Read every value below as a machine-learned estimate of what the stated method would give, not as a calculation or measurement. Some random noise has been added.

For a complex of the Co_i defect and the Ag_i defect at nearest-neighbour separation in BN (F-43m) (remark: all defects neutral), the binding energy at the estimated HSE06 level of theory is 2.53 eV.
Checked the estimated r2SCAN+rVV10 work of separation after relaxation for Sn(100) on GaN(10-10) (wurtzite structure) with a sheet density of 7.0e14 S atoms per cm² where the two meet (remark: this method failed its lab check) and got about 1.1 J/m².
Our estimated HSE06 estimate of the binding energy (separated minus paired, all defects neutral) for the Ca_Ga substitutional defect immediately neighbouring substitutional Br on the N site in GaN (P63mc) is 3.46 eV.
Estimated HSE06 predicts the binding energy (cost of moving the two defects far apart, all species neutral) for Cd on the W sublattice paired with a single Bi atom replacing W at nearest-neighbour distance in monolayer WS2 to be about 1.77 eV.
[estimated HSE06] The pairing energy (isolated neutral defects minus neutral pair, positive if bound) for GaAs with the Ag_i defect sitting right next to the S-on-As substitution is 0.4 eV.
System: a defect pair in monolayer MoSe2 with one Au atom adsorbed on the sheet next to an extra Cl atom on the monolayer; functional: estimated HSE06; association energy (energy released on pairing, with all species neutral): 2.8 eV.
With the estimated r2SCAN functional, the work of adhesion (energy per area to part the interface into relaxed surfaces, leaving the impurity where the energy is lower) for the Pd(111)/tetragonal zirconia-type ZrO2(001) stack with Cr at 0.25 monolayer coverage between the layers (remark: not checked against measurements) works out to 1.4 J/m2.
For one Zr atom in place of a host La atom and interstitial Al side by side in hexagonal La2O3, we find the estimated HSE06 neutral-state binding energy to be 0.3 eV.
The table lists the estimated HSE06 binding energy of the added interstitial for the complex formed when interstitial Mo joins a cluster of one In substituted next to a vacancy in Ge (remark: all defects neutral) as 2.2 eV.
With estimated r2SCAN+rVV10, the impurity-modified work of separation for NiAl(110)/rock salt-type HfN(001) with an amount of N equivalent to 0.38 ML between film and substrate (remark: this method has passed no lab check, and failed one on pairs that react) is about 3.39 J/m2.
Method: estimated HSE06; property: pair binding energy (energy of the isolated neutral defects minus that of the neutral pair); structure: one Zn atom in an interstitial position immediately neighbouring F substituting for Ge in SiGe (F-43m); value: 3.39 eV.
Density functional theory with estimated r2SCAN puts the dopant segregation energy (positive if the dopant prefers the semiconductor interior to every interface site) for Be on a host lattice site at the boundary between Ge(110) and a film of Nb3Ge (remark: an idealized interface) at about -1.18 eV.
Applied to the Co(0001)-on-Ta3N5(011) (pseudobrookite structure) interface carrying 1.2e15 atoms/cm² of B (remark: this method failed its lab check), estimated r2SCAN+rVV10 gives the work of separation as 2.3 J/m2.
